Machine-learning estimates, not calculations

Crystal & Symmetry & Case & Method & Remark & Result \\
\hline
wurtzite GaN & - & nearest-neighbor pair of a Na interstitial and a Ge atom occupying a Ga site & ML-estimated HSE06 & shallow levels aren't counted & ε(+2/0) − E_V 3.14 eV \\
ZnO & P63mc & Co migration by the interstitial mechanism, wurtzite, charge +1 & ML-predicted r2SCAN & - & long-range migration barrier 0.69 eV \\
4H-SiC & P6_3mc & defect pair of Ti incorporated on the Si sublattice and vanadium incorporated on the Si sublattice & estimated HSE06 & shallow levels aren't counted & (0/−1) acceptor level below the conduction band 1.15 eV \\
α-quartz SiO2 & - & 1NN complex of one Ga atom in place of a host O atom with a single Sn atom replacing Si & estimated HSE06 & shallow levels aren't counted & E_C − ε(-1/-2) 0.12 eV \\
wurtzite BeO & - & Co_i interstitial next to an extra, interstitial copper atom & surrogate HSE06 & - & binding energy of the +1 complex 1.04 eV \\
monoclinic HfO2 & - & K on Hf's site next to Sc on Hf's site & surrogate HSE06 & - & binding energy with the Fermi level at mid-gap -0.42 eV \\
zinc-blende ZnTe & - & interstitial Pd atoms with charge 0 & estimated r2SCAN & - & migration barrier 0.44 eV \\
rutile GeO2 & P42/mnm & nearest-neighbor pair of a Fe_i interstitial and a N_O substitution & surrogate HSE06 & shallow levels aren't counted & E(+1/0) − E_VBM 2.75 eV \\
ZB GaAs & - & Sr_Ga-Li_i pair & ML-estimated HSE06 & - & binding energy (positive if they attract) (Sr_Ga(-1) + Li_i(+1) → Sr_Ga–Li_i(0)) 0.49 eV \\
Hf0.5Zr0.5O2 in hafnia's polar orthorhombic form, with Hf and Zr in alternate (001) planes & - & S atom occupying an O site next to a Cu interstitial & ML-HSE06 & - & complex binding energy with E_F at mid-gap 0.62 eV \\
fluorite CaF2 & - & Cu on Ca's site next to Li on Ca's site & ML-predicted HSE06 & shallow levels aren't counted & ε(-2/-4) measured down from the conduction band edge 0.19 eV \\
h-BN & P63/mmc & complex of substitutional Ti on the B site and S on the N sublattice at nearest-neighbour separation & ML-HSE06 & shallow levels aren't counted & +2/+1 thermodynamic level (from VBM) 1.26 eV \\